Approximate values from a learned model for materials that may not exist:

Calculations on the ScNbFe3Ge (11-21) surface (space group No. 186) with ML-r²SCAN yield a scalar surface stress ½ Tr f (positive if tensile) of 1.53 N/m. With ML-r²SCAN+rVV10, we obtain for the (01-12) surface of CaHfSb2 (space group R-3m) a scalar surface stress ½ Tr f (positive if tensile) of 0.75 N/m. Calculations on the (111) surface of Y5Am3PN4 (space group Pm-3m) with ML-r²SCAN yield a scalar surface stress ½ Tr f (positive if tensile) of 0.58 N/m. Calculations on the Ba7Rh2Ag2 (01-1) surface (space group No. 2) with ML-r²SCAN yield a scalar surface stress ½ Tr f (positive if tensile) of 0.29 N/m. With ML-r²SCAN+rVV10, we obtain for the (110) surface of La5AlCo4 (space group I4/m) a scalar surface stress ½ Tr f (positive if tensile) of 0.85 N/m. With ML-r²SCAN+rVV10, we obtain for the SrH3 (110) surface (space group No. 12) a scalar surface stress ½ Tr f (positive if tensile) of 0.16 N/m. Calculations on the Y4Ga3Ge (010) surface (space group No. 25) with ML-r²SCAN yield a scalar surface stress ½ Tr f (positive if tensile) of 0.74 N/m. Calculations on the (111) surface of La6Ir4Pd (space group I-42m) with ML-r²SCAN yield a scalar surface stress ½ Tr f (positive if tensile) of 1.23 N/m.